Estimates, from a fitted model

Columns: ML-estimated bandgap [electronvolts]; ML-estimated formation energy [eV atom⁻¹]; ML-estimated Debye temperature [kelvin]
YRhO₃: 1.8 -2.5 472
Ti0.89Ge0.11O2: 3.2 -3.1 673
YCuOSe₀.₄S₀.₆ (space group #129): 2.7 -2.3 330
KIn(IO3)4: 4.2 -0.73 217
NaNd(MoO4)2: 3.9 -2.5 338
Ga₀.₉Hg₀.₁Sb₀.₈₄Te₀.₁₆: 0.66 -0.23 235
Zn₂In₁.₆₅Tb₀.₃₅Se₅ (space group #4): 2.0 -0.8 213
K₃CaMnN₃ (space group #148): 1.0 -0.50 310
Er₃Cd₂In₃Ge₃Se₅: 1.1 -0.9 209
Hg₂SO₅: 3.4 -1.1 193
Si₀.₀₄₆Ge₀.₉₄₅Ni₀.₀₀₀₇Al₀.₀₀₈₃: 0.74 -0.01 358
SrNd₂O₄: 4.9 -3.5 380
Sn₂SbSe₂Cl₃: 1.8 -0.70 169
Co(BrO₃)₃: 3.0 -0.18 251
SrCoTeF: 0.9 -2.0 224
Ga32Ir6Se21: 1.4 -0.63 254
Na2Al2O(TaO4)2: 4.6 -3.0 474
Tl₉Ge₂PS₁₀: 2.0 -0.42 127
HoRuO₃: 0.70 -2.5 414
K₃InP₂: 1.4 -0.52 225
AgYSnSe₄: 1.2 -1.0 190
Mn₀.₈₅Ba₀.₁₅O₂: 1.3 -2.1 435
BaCuSiSe₄: 2.4 -1.1 207
Hg4H2BrO: 2.0 -0.25 104
La₂NiRu₀.₈₅Ir₀.₁₅O₆: 0.57 -2.6 369
NaCuAs₃H₂O₇: 2.8 -1.3 302
CaCd₂N₂: 1.2 -0.33 377
GaNb₁.₂Ta₂.₈Se₈: 0.03 -0.9 231
Rb₅GaO₄: 3.2 -1.6 202
EuFe₃(NO₃)₄ (space group #5): 2.2 -1.1 331
Li0.3Cu1.7ZnSnS4: 1.5 -0.66 306
Rb₂CrAgS₄: 1.4 -0.9 179